# Machine-learning estimates (not simulated directly)

an ML model of the study of adsorption in HSE06 (starting from r2SCAN's structures) run on MgSc4CuAg3Se9 (P-1, no. 2), (001) slab finished: adsorption energy of H by HSE06 = 1.12 eV
ML-r2SCAN meta-GGA run on amorphous Si91Mo9 oxide (remark: a learned potential made the glass) finished: static dielectric constant = 4.16
ML-r2SCAN+rVV10 run on hexagonal hafnium (0001) on top of tetragonal zinc tin phosphide (110) (remark: this method failed a lab check) finished: work of separation = 2.98 J/m²
ML-r2SCAN meta-GGA run on CsKCdH4 (Cmcm, no. 63), (130) slab finished: ionization energy = 4.42 eV
ML-HSE06 with spin-orbit coupling run on MgGaN2 (I-42d, no. 122) finished: estimated band gap = 0.26 eV
ML-r2SCAN meta-GGA run on amorphous Al54Sr31Si15 oxide (remark: a learned potential made the glass) finished: estimated gap with tail states = 4.04 eV
ML-r2SCAN meta-GGA run on Y2Se3 (P6_3/m, no. 176), (10-10) slab finished: ionization energy = 5.61 eV
ML-r2SCAN+U run on BaSrNiWO6 (F-43m) finished: hole mass = 2.62 m_e